These calculated values have been blurred a little, so none is exact

ferroelectric orthorhombic HfO2, single Ta atom replacing Hf and N at a site normally held by O side by side by approximate HSE06 (remark: some electrons of N_O–Ta_Hf(-5) may be the host's own; N_O–Ta_Hf(-5) may not be converged; some electrons of N_O–Ta_Hf(-6) may be the host's own; N_O–Ta_Hf(-6) may not be converged) → location of ε(-5/-6) above the valence band edge 5.59 eV
α-quartz SiO2, boron on the silicon site paired with boron replacing a silicon atom by approximate HSE06 (remark: the host may rearrange around B_Si–B_Si(0)) → binding energy for E_F pinned at the valence band's top 1.31 eV
alpha-Al2O3, nearest-neighbour pair of a single Ga atom replacing Al and one Cu atom in an interstitial position by approximate HSE06 → complex binding energy, Ga_Al(0) + Cu_i(+1) → Ga_Al–Cu_i(+1) 0.07 eV
silicon, Se_Si-Cl_i pair by approximate HSE06 → complex binding energy for total charge 0 1.27 eV
β-Ga2O3, substitutional sulfur on the oxygen sublattice paired with a hydrogen atom at an interstitial site by approximate HSE06 (remark: at or just beyond a band edge in HSE06) → depth of the +1/-1 level below the CBM -0.43 eV
wurtzite GaN, Mg at a site normally held by Ga with substitutional P on the N site as its nearest neighbour by approximate HSE06 (remark: Mg_Ga–P_N(+5) may not be converged; Mg_Ga–P_N can rearrange into a lower defect) → ε(+5/0) − E_V 0.32 eV
hafnon, HfSiO4, F_O-H_i complex by approximate HSE06 (remark: the host may rearrange around F_O–H_i(-2); the host may rearrange around F_O(-1)) → charge-conserving binding energy for F_O(-1) + H_i(-1) → F_O–H_i(-2) -0.42 eV
monoclinic ZrO2 [P21/c], nearest-neighbor pair of the O vacancy and Y replacing a Zr atom by approximate HSE06 → binding energy (positive if they attract) (Y_Zr(-1) + v_O(+1) → Y_Zr–v_O(0)) 0.32 eV
zinc-blende GaAs, C_As-V_As pair by approximate HSE06 → ε(+2/0) above the valence band maximum 0.36 eV
crystalline InGaZnO4, with Ga and Zn ordered in rows, F on O's site next to N on O's site by approximate HSE06 → binding energy of the +1 complex -0.54 eV
litharge-type SnO, In substituting for Sn with K on the Sn sublattice as its nearest neighbour by approximate HSE06 → 0/-2 thermodynamic level (from VBM) -0.11 eV
GeO2 [P3121], fluorine migration by the interstitial mechanism, α-quartz, charge +1 by approximate r2SCAN → migration barrier (along [0 0 1]) 1.15 eV
4H-SiC [P63mc], nearest-neighbor pair of a Si vacancy and Cl substituting for C by approximate HSE06 (remark: v_Si can rearrange into a lower defect) → association energy for Cl_C(+1) + v_Si(-2) → Cl_C–v_Si(-1) 7.03 eV
wurtzite AlN [P63mc], Si-on-Al substitution with Sc at a site normally held by Al as its nearest neighbour by approximate HSE06 → transition level above valence band (0/-1) 5.19 eV
wurtzite ZnO, F_O-N_O pair by approximate HSE06 → E(+1/0) − E_VBM 0.69 eV
HfZrO4 [Pc], C on O's site next to F on O's site, an ordered alloy by approximate HSE06 (remark: the host may rearrange around C_O–F_O(+5); the host may rearrange around C_O(+4)) → binding energy when E_F lies at mid-gap -0.65 eV
MgO [Fm-3m], Ge migration by the interstitial mechanism, rock-salt, charge +2 by approximate HSE06 → migration barrier (in all three dimensions) 1.66 eV
rhombohedral LaAlO3, first-neighbour pair formed by Ca occupying one La site and Sr at a site normally held by La by approximate HSE06 → defect-pair binding energy for Ca_La(+1) + Sr_La(0) → Ca_La–Sr_La(+1) 0.01 eV
Y2O3 [Ia-3], interstitial F diffusion, bixbyite, charge -1 by approximate HSE06 → energy barrier for diffusion (excluding formation) (in all three dimensions) 1.24 eV
bixbyite Sc2O3, interstitially diffusing Br with charge +1 by approximate r2SCAN → kinetic barrier to long-range diffusion (in all three dimensions) 1.59 eV
zircon-type ZrSiO4, La at a site normally held by Zr as a nearest neighbour of F occupying one O site by approximate HSE06 → defect-pair binding energy for F_O(+1) + La_Zr(-1) → F_O–La_Zr(0) 0.69 eV
bixbyite In2O3 [Ia-3], nearest-neighbor pair of zirconium on the indium site and germanium in place of one indium atom by approximate HSE06 → binding energy (positive if they attract) (between neutral defects) -0.5 eV
C [Fd-3m], Al at a site normally held by C and S at a site normally held by C on neighbouring sites by approximate HSE06 → energy released by the reaction Al_C(-1) + S_C(+1) → Al_C–S_C(0) 1.34 eV
fluorite CaF2, +1 state of Li(i) by approximate r2SCAN → long-range migration barrier (in all three dimensions) 1.05 eV